# Neural-network predictions for materials that may not exist (not simulated directly)

Within ML-r2SCAN+U+rVV10, Ni2I3Br in C2/c is found to have a me* of 3.2 m0.